# Properties predicted by machine learning (not first-principles results)

We ran ML-r²SCAN on VPt$_{2}$Cd in P4/mmm, #123 and found that its root-mean-square Fermi velocity is 4.67 ×10⁵ m/s.

When AuNi$_{12}$Sn$_{3}$ in P4/mmm, #123 is calculated with ML-r²SCAN, the root-mean-square Fermi velocity is 2.07 ×10⁵ m/s.

When AuZn$_{4}$Ga in Imma, #74 is calculated with ML-r²SCAN, the root-mean-square Fermi velocity is 10.7 ×10⁵ m/s.

When AlZn$_{2}$Ag$_{12}$ in Cmc2$_{1}$, #36 is calculated with ML-r²SCAN, the root-mean-square Fermi velocity is 10.1 ×10⁵ m/s.

We ran ML-r²SCAN on NbN$_{2}$ in Pnnm, #58 and found that its root-mean-square Fermi velocity is 5.09 ×10⁵ m/s.

When LaYP$_{2}$In$_{2}$ in P$\bar{3}$m1, #164 is calculated with ML-r²SCAN, the root-mean-square Fermi velocity is 5.41 ×10⁵ m/s.

We ran ML-r²SCAN on TiPd3Au2 in Cmmm and found that its root-mean-square Fermi velocity is 4.13 ×10⁵ m/s.

When SiV$_{4}$Cr in C2/m, #12 is calculated with ML-r²SCAN, the root-mean-square Fermi velocity is 2.19 ×10⁵ m/s.

We ran ML-r²SCAN on TaRh$_{12}$Sn$_{3}$ in P4/mmm, #123 and found that its root-mean-square Fermi velocity is 3.43 ×10⁵ m/s.

When Ti$_{4}$ZnAlO$_{2}$ in P$\bar{6}$m2, #187 is calculated with ML-r²SCAN, the root-mean-square Fermi velocity is 2.52 ×10⁵ m/s.

We ran ML-r²SCAN on MoGaPd in P4$_{2}$/mmc, #131 and found that its root-mean-square Fermi velocity is 5.07 ×10⁵ m/s.

When SiNi$_{12}$Sn$_{3}$ in P4/mmm, #123 is calculated with ML-r²SCAN, the root-mean-square Fermi velocity is 1.96 ×10⁵ m/s.